crystal; space group; case; theory; remark; result
GdSiS₃; R-3, rhombohedral; -; ML-r2SCAN and r2SCAN+rVV10; -; electronic permittivity 5.86
(102) ordered Ge₀.₂₅Si₀.₇₅C surface; I-42m, tetragonal; -; ML-r2SCAN+rVV10; -; surface energy 3.21 J/m²
YAuPb; F-43m; (211) surface; ML-RPBE; -; adsorption energy of COOH by RPBE -1.33 eV
(001) RuSi₂ surface; Fddd, orthorhombic; -; an ML model of the study of adsorption in HSE06 (starting from r2SCAN's structures); -; adsorption energy of F by HSE06 -0.94 eV
CaIn₂As₂; R-3m, rhombohedral; -; ML-r²SCAN; -; electronic permittivity 12.5
TiAl(101) on YTaO4(−111) (M′-fergusonite structure); -; -; ML-r2SCAN+rVV10 with HSE06 band edges; -; electron barrier 1.32 eV
Y4NiPd3; Pmm2; -; ML-r²SCAN; -; resistivity at 300 K 21.0 μΩ cm
Ra₃SrHf₄O₁₂; Im-3m, cubic; -; ML-r²SCAN; without LO-TO splitting; highest zone-center phonon frequency 752 cm⁻¹